{"compound": "silicon-boron-carbon glass (31 at.% Si, 53 at.% B and 16 at.% C, 1.916 g/cc)", "method": "ML-r²SCAN+rVV10", "remark": "a learned potential made the glass", "Young's modulus E [GPa]": 126}
{"compound": "Si0.71P0.2Ca0.09Ox glass", "method": "ML-r²SCAN+rVV10", "remark": "a learned potential made the glass", "Young's modulus E [GPa]": 60}
{"compound": "In0.38Sn0.37Al0.19Hf0.06Ox glass", "method": "ML-r²SCAN+rVV10", "remark": "a learned potential made the glass", "Young's modulus E [GPa]": 125}
{"compound": "silicon magnesium oxynitride glass (Si0.94Mg0.06O1.411N0.353)", "method": "ML-r²SCAN+rVV10", "remark": "a learned potential made the glass", "Young's modulus E [GPa]": 99}
{"compound": "La0.45Si0.37Pb0.18Ox glass", "method": "ML-r²SCAN+rVV10", "remark": "a learned potential made the glass", "Young's modulus E [GPa]": 64}
{"compound": "glassy Ni–P (73 at.% Ni and 27 at.% P)", "method": "ML-r²SCAN", "remark": "a learned potential made the glass; the modulus is about 15% above a fully relaxed glass's", "Young's modulus E [GPa]": 121}
{"compound": "zirconium germanium oxide glass (Ge/(Zr+Ge) = 0.16)", "method": "ML-r²SCAN+rVV10", "remark": "a learned potential made the glass", "Young's modulus E [GPa]": 129}
{"compound": "Ni–N glass (91 at.% Ni and 9 at.% N)", "method": "ML-r²SCAN", "remark": "a learned potential made the glass; the modulus is about 15% above a fully relaxed glass's", "Young's modulus E [GPa]": 123}
{"compound": "glassy W–Zr (96 at.% W and 4 at.% Zr, 3.389 g/cc)", "method": "ML-r²SCAN+rVV10", "remark": "a learned potential made the glass", "Young's modulus E [GPa]": 481}
{"compound": "amorphous La94Sn6 oxide", "method": "ML-r²SCAN+rVV10", "remark": "a learned potential made the glass", "Young's modulus E [GPa]": 78}
{"compound": "glassy Fe–Ni–Zr (61 at.% Fe, 31 at.% Ni and 8 at.% Zr)", "method": "ML-r²SCAN", "remark": "a learned potential made the glass; the modulus is about 15% above a fully relaxed glass's", "Young's modulus E [GPa]": 135}
{"compound": "Sn–As–Se glass (15 at.% Sn, 44 at.% As and 41 at.% Se)", "method": "ML-r²SCAN+rVV10", "remark": "a learned potential made the glass", "Young's modulus E [GPa]": 22}
{"compound": "glassy Fe–Co–B (78 at.% Fe, 11 at.% Co and 11 at.% B)", "method": "ML-r²SCAN", "remark": "a learned potential made the glass; the modulus is about 15% above a fully relaxed glass's", "Young's modulus E [GPa]": 158}
{"compound": "glassy Fe–Co–P (56 at.% Fe, 33 at.% Co and 11 at.% P)", "method": "ML-r²SCAN", "remark": "a learned potential made the glass; the modulus is about 15% above a fully relaxed glass's", "Young's modulus E [GPa]": 153}
{"compound": "Hf0.71Al0.18Si0.11Ox glass", "method": "ML-r²SCAN+rVV10", "remark": "a learned potential made the glass", "Young's modulus E [GPa]": 142}
{"compound": "Na–As–P–Se glass (22 at.% Na, 20 at.% As, 26 at.% P and 32 at.% Se)", "method": "ML-r²SCAN+rVV10", "remark": "a learned potential made the glass", "Young's modulus E [GPa]": 23}